A fitted model's guesses for materials that may not exist (not calculations).

Zr₁₃Se₂₄ [P-1], (110) facet; ML-RPBE; adsorption energy of H by RPBE 0.18 eV
Pt₁₁Ge₆ [P-4m2], (111) facet; ML-RPBE; adsorption energy of OH by RPBE 0.23 eV
CCoPt2 [P4/mmm], (210) surface; ML-RPBE; adsorption energy of N by RPBE 0.01 eV
V8Rh [R-3], (01-12) surface; an ML model of the study of adsorption in HSE06 (starting from r2SCAN's structures); adsorption energy of H by HSE06 -1.15 eV
S₂CoGe₃ [Cmmm], (001) facet; an ML model of the study of adsorption in HSE06+D4 (starting from r2SCAN's structures); adsorption energy of H by HSE06+D4 -0.06 eV
ScHo₆Se₈ [Fm-3m], (100) facet; ML-RPBE; adsorption energy of OH by RPBE -1.59 eV
BiTa₇P [Cm], (111) facet; ML-RPBE; adsorption energy of O by RPBE -2.42 eV
GaTiTaO6 [Cmmm], (100) surface; ML-r2SCAN meta-GGA; adsorption energy of F by r2SCAN 1.17 eV
AcRh2Si2 [P21/c], (010) surface; ML-RPBE; adsorption energy of CO by RPBE -1.31 eV
Be₂ZnMn [Fm-3m], (111) facet; ML-RPBE; adsorption energy of N by RPBE -0.92 eV
HfGd₃Li₂K₃O₉ [P-3], (0001) facet; an ML model of the study of adsorption in HSE06 (starting from r2SCAN+rVV10's structures); adsorption energy of CO by HSE06 -0.45 eV
Cs₄KSiBiAs₂ [P2₁/m], (100) facet; ML-RPBE; adsorption energy of O by RPBE -0.03 eV
Ba2Au2Sb [C2/m], (131) surface; ML-r2SCAN meta-GGA; adsorption energy of NH3 by r2SCAN -0.71 eV
AlPd₄ScY₂ [Cmmm], (221) facet; ML-RPBE; adsorption energy of N by RPBE -1.06 eV
magnesium [Fm-3m], (111) facet; an ML model of the study of adsorption in HSE06+D4 (starting from r2SCAN+rVV10's structures); adsorption energy of C by HSE06+D4 3.48 eV
Sc3Al5W3Au9 [R32], (10-11) surface; an ML model of the study of adsorption in HSE06+D4 (starting from r2SCAN's structures); adsorption energy of CO by HSE06+D4 -2.30 eV
Sn₂CuPtNa₂ [P2₁/c], (011) facet; an ML model of the study of adsorption in HSE06 (starting from r2SCAN's structures); adsorption energy of H by HSE06 -0.33 eV
IrSr₃N₃ [P6₃/m], (0001) facet; an ML model of the study of adsorption in HSE06 (starting from r2SCAN's structures); adsorption energy of CO by HSE06 -1.38 eV
La₂₃S₃₂ [P1], (100) facet; ML-RPBE; adsorption energy of CO by RPBE -0.93 eV
Co₁₇La₄B₃ [P6/mmm], (11-20) facet; an ML model of the study of adsorption in HSE06 (starting from r2SCAN's structures); adsorption energy of H by HSE06 -0.92 eV
Li2Nb8NiN2 [P6/mmm], (0001) surface; ML-r2SCAN meta-GGA; adsorption energy of NH3 by r2SCAN -1.18 eV
Ta₂S [C2/m], (113) facet; an ML model of the study of adsorption in HSE06 (starting from r2SCAN's structures); adsorption energy of O by HSE06 -1.39 eV
TiScSb [I4/mmm], (001) facet; ML-RPBE; adsorption energy of CH3 by RPBE 0.68 eV
Au₃CrAl₇Ti₃Sr₂ [R3m], (11-20) facet; ML-RPBE; adsorption energy of H by RPBE -0.57 eV